Estimates for ideal, clean interfaces

Formula & Functional & Work of separation [J/m²] \\
\hline
trigonal Er2O2Se(0001) grown on trigonal HfS2(0001) & ML-r²SCAN+rVV10 & 0.48 \\